Surrogate-model predictions

[surrogate r2SCAN] SiC (F-43m), Cr_Si–V_Si complex [+1], 3C: migration barrier = 5.66 eV
[estimated DFT-r2SCAN] Al1 As1, interstitial vanadium diffusion, 2+ charge state: migration barrier = 1.62 eV